Estimates for ideal, clean interfaces

{"formula": "hexagonal MnBi(10-10) covered by fcc Ag(100)", "xc": "ML-r²SCAN+rVV10", "ideal work of separation (W_sep) [J m-2]": 1.29}
{"formula": "cubic InSb(100) covered by cubic LiBr(110)", "xc": "ML-r²SCAN+rVV10", "ideal work of separation (W_sep) [J m-2]": 0.26}
{"formula": "tetragonal Cu2ZnGeSe4(101) covered by tetragonal Ta2Si(101)", "xc": "ML-r²SCAN+rVV10", "remark": "this method failed a lab check: work of separation", "ideal work of separation (W_sep) [J m-2]": 2.43}
{"formula": "trigonal La2O3(0001) covered by tetragonal BaTe3(100)", "xc": "ML-r²SCAN+rVV10", "ideal work of separation (W_sep) [J m-2]": 0.4}
{"formula": "Pnma MoGe2(100) on P-6m2 ZrTe(10-10)", "xc": "ML-r²SCAN+rVV10", "ideal work of separation (W_sep) [J m-2]": 0.68}
{"formula": "tetragonal HgI2(001) covered by cubic Tl2PtCl6(100)", "xc": "ML-r²SCAN+rVV10", "ideal work of separation (W_sep) [J m-2]": 0.15}
{"formula": "P63/mmc Ti3SiC2(0001) on Fm-3m Pd(111)", "xc": "ML-r²SCAN+rVV10", "ideal work of separation (W_sep) [J m-2]": 5.64}
{"formula": "trigonal Pr2O2S(0001) covered by tetragonal BaS3(100)", "xc": "ML-r²SCAN+rVV10", "ideal work of separation (W_sep) [J m-2]": 0.71}